## amorphous ZrO2/AlAg interface
ML-r2SCAN meta-GGA results
remark: a learned potential made the glass; this method failed a lab check
Φm,eff: 3.69 eV

## Ti0.63Ba0.37O1.63 glass
ML-r2SCAN+rVV10 results
remark: a learned potential made the glass
tensile modulus: 70 GPa

## orthorhombic CaMg4Hg3F16(010) surface (No. 36)
ML-r2SCAN+rVV10 results
surface energy σ: 0.67 J m⁻²

## monoclinic Co2Ti3O8 (No. 12)
ML-r2SCAN meta-GGA results
CBM effective mass: 1.99 m_0

## orthorhombic TbPd3Au2 (No. 65)
ML-r2SCAN meta-GGA results
Drude plasma frequency: 4.39 eV

## trigonal ScAl2F9(0001) surface (No. 164), from the bulk band edges
ML-r2SCAN meta-GGA results
ionization energy: 11.52 eV

## tetragonal Y2Mn2O3Se2 (No. 139)
ML-r2SCAN and HSE06 results
electronic contribution to the dielectric constant: 5.72

## InAs(110)/NbAl3 interface
ML-r2SCAN with HSE06 band edges results
remark: this method failed a lab check
Schottky barrier Φn: -0.52 eV

## monoclinic BeCa3Ge4O12 (No. 6)
ML-r2SCAN meta-GGA results
remark: without LO-TO splitting
top zone-centre optical mode: 874 cm^-1

## tetragonal ZrTi2S (No. 86)
ML-r2SCAN+rVV10 results
predicted band gap: 0.00 eV

## orthorhombic Hf3SiGe(130) surface (No. 63)
ML-r2SCAN meta-GGA results
hydrogen adsorption energy calculated with the r²SCAN functional: -1.38 eV

## monoclinic Cu3V4O12 (No. 8), neutral O monovacancy (v_O), O-rich growth conditions
ML-r2SCAN meta-GGA results
energy of formation: 2.19 eV

## NiSn2(BO3)2 (C2/m)
ML-HSE06 hybrid DFT results
electronic contribution to the dielectric constant: 4.36

## orthorhombic Ca3Cu4Ga4(010) surface (No. 71)
ML-r2SCAN meta-GGA results
work function Φ: 3.63 eV

## Se0.46As0.3Ge0.18Sb0.06 glass
ML-r2SCAN+D3 results
remark: a learned potential made the glass
E_form: -0.06 eV/atom

## tetragonal CsMg3PTe2 (No. 131)
ML-r2SCAN meta-GGA results
G: 17.0 GPa

## tetragonal Ti2Ga3 (No. 129), Ga–Ti antisite pair, charge: 0
ML-r2SCAN meta-GGA results
site-exchange energy for two neighboring atoms: 2.01 eV

## orthorhombic Mg6B2N(010) surface (No. 72)
ML-r2SCAN meta-GGA results
work function Φ: 3.47 eV

## interface between TiN(001) and Si3N4(0001) (α-silicon nitride structure)
ML-r2SCAN+rVV10 with HSE06 band edges results
Schottky barrier Φn: 3.60 eV

## YAgTeSe (P21), at 300 K
ML-r2SCAN+rVV10 results
isotope-pure lattice thermal conductivity (LTC): 0.97 W m-1 K-1

## monoclinic CuBe2AlS4(10-2) surface (No. 7)
ML-r2SCAN meta-GGA results
ionization energy: 5.80 eV

## hexagonal Hf2Pd4Pt9 (No. 193)
ML-r2SCAN meta-GGA results
G: 74 GPa

## Sn3S5 (Cmcm)
ML-HSE06 hybrid DFT results
electronic contribution to the dielectric constant: 7.77

## tetragonal Cs2CaEuBi2(001) surface (No. 115), from the bulk band edges
ML-HSE06 hybrid DFT results
ionization energy: 2.30 eV